These calculated values have been blurred a little, so none is exact

Task: estimate the approximate DFT-HSE06 result for a complex of a substitutional C impurity at the O site and a substitutional Ge impurity at the Al site in α-Al2O3 (R-3c, No. 167).
Answer: binding energy of the complex for E_F at midgap (> 0 is attractive) 1.75 eV

Task: estimate the approximate DFT-HSE06 result for a complex of a substitutional Ge impurity at the Al site and H in an interstitial position in AlN.
Answer: binding energy of the complex for (Ge_Al-H_i)^{-2} from Ge_Al^{-1} + H_i^{-1} (> 0 is attractive) 0.3 eV